{"formula": "Pt2Ag2Cu2In2Ca3(2 0 -1)", "sg": "No. 5", "xc": "ML-r²SCAN", "surface formation energy [J m-2]": 0.88}
{"formula": "1L phosphorene on a PtTe2 electrode", "xc": "ML-r2SCAN+rVV10", "work per unit area to rigidly separate the interface [J m-2]": 0.33}